Machine-learning estimates, not calculations

ThGe(100) [Fm-3m] grown on InI(001) [Cmcm] by ML-estimated r2SCAN+rVV10 (remark: this method failed a lab check: work of separation) => ideal work of separation 0.69 J m⁻²
LaGa2(10-12) [P6/mmm] grown on Au(100) [Fm-3m] by ML-estimated r2SCAN+rVV10 => ideal work of separation 2.66 J m⁻²
BaAg2(011) [Imma] grown on ZrN(100) [Fm-3m] by ML-estimated r2SCAN+rVV10 => ideal work of separation 1 J m⁻²
Ti5Al2C3(0001) [R-3m] grown on Cu2CdSiTe4(103) [I-42m] by ML-estimated r2SCAN+rVV10 (remark: this method failed a lab check: work of separation) => ideal work of separation 2.83 J m⁻²
CrO2(101) [P4_2/mnm] grown on Rh(111) [Fm-3m] by ML-estimated r2SCAN+rVV10 => ideal work of separation 2.47 J m⁻²
V2C(110) [Pbcn] grown on NdCd(100) [Pm-3m] by ML-estimated r2SCAN+rVV10 => ideal work of separation 3.46 J m⁻²
Fm-3m InTe(111) on R-3m NaYS2(0001) by ML-estimated r2SCAN+rVV10 (remark: this method failed a lab check: work of separation) => ideal work of separation 0.37 J m⁻²
Pnma SrH2(001) on I4/mcm SrS2(100) by ML-estimated r2SCAN+rVV10 => ideal work of separation 1.07 J m⁻²